Estimated by a model fitted to DFT

At the surrogate HSE06 level, the nearest-neighbour configuration of As at a site normally held by O and one H atom in an interstitial position in monoclinic HfO2 shows a binding energy of the pair in charge state +4 of -0.15 eV. According to estimated HSE06, a complex of B on the Si site and a Fe interstitial in 4H-SiC (P63mc) has a neutral complex dissociation energy of 3.26 eV.